Output of a DFT surrogate for known or invented materials (not calculations)

Formula; Space group; System; Method; Result
SrInTaO5; C2/c; -; ML-r2SCAN; conduction-band effective mass 0.47 m0
BaAl4S7; C2/c; neutral Al vacancy, Al-rich; ML-r2SCAN; formation enthalpy 5.59 eV